Neural-network predictions for materials that may not exist.

| Compound | Symmetry | System | Method | E_surf [J m-2] |
|---|---|---|---|---|
| Rb3Al3Sn | R3m | (02-21) face | ML-r2SCAN+rVV10 | 0.4 |
| CeIr3B | Cm | (112) surface | ML-r2SCAN | 1.9 |